None of the values below was calculated or measured; each is a machine-learned estimate of what the named method would yield. Some random noise has been added.

The surrogate r2SCAN dopant segregation energy for the Al interstitial sitting between the Ga film and the Ge(001) surface (remark: an idealized interface) is -2.52 eV.
We report the surrogate r2SCAN minimum segregation energy (interface minus semiconductor interior, at the most favourable site) for the N_Si substitutional defect at the junction of amorphous Ta0.6Si0.4O2.3 and Si(001) (remark: an idealized interface; a learned potential made the glass) as -1.4 eV.
The surrogate r2SCAN value of the solute segregation energy (energy with the dopant at its preferred interface site less that with it in the semiconductor) for a single Bi atom replacing Si at the buried interface of PdAs2-covered Si(001) (remark: an idealized interface) is about -1.16 eV.
Density functional theory with surrogate r2SCAN puts the dopant segregation energy for the amorphous Al0.5Ca0.5O0.91N0.23/Si3Ge(001) interface with the Zr_i defect (remark: an idealized interface; a learned potential made the glass) at -0.7 eV.
The segregation energy per atom (most stable interface position minus a position inside the semiconductor) obtained with surrogate r2SCAN for the Co interstitial at the plane of contact between HfGe and Si(111) (remark: an idealized interface) is -2.5 eV.
Question: For the LaCu2 (relaxed from COD 1524225)/Si(001) heterointerface hosting substitutional C (remark: an idealized interface), what is the solute segregation energy (energy with the dopant at its preferred interface site less that with it in the semiconductor) in surrogate r2SCAN? Answer: -1.2 eV.
What does surrogate r2SCAN give for the segregation energy (energy change on moving the dopant from inside the semiconductor to its most stable interface site) of a single Se atom replacing Si at the plane of contact between Hf (hcp) and SiGe(001) (remark: an idealized interface)? -3.6 eV.
Based on surrogate r2SCAN, the segregation energy (dopant energy at the best interface site minus that inside the semiconductor) for the Li interstitial located at the Si(110)/TaGe2 (CrSi2 type) boundary (remark: an idealized interface) is estimated at -0.6 eV.
Surrogate r2SCAN interfacial dopant segregation energy for P at a site normally held by Si at the Si(001) face beneath a layer of amorphous Ho2Si2O7 (remark: an idealized interface; a learned potential made the glass): about -1.27 eV.
Estimated segregation energy per atom (most stable interface position minus a position inside the semiconductor) for the Ru (hcp)/Si(110) heterointerface hosting one B atom in place of a host Si atom (remark: an idealized interface) (surrogate r2SCAN): about -1.25 eV.
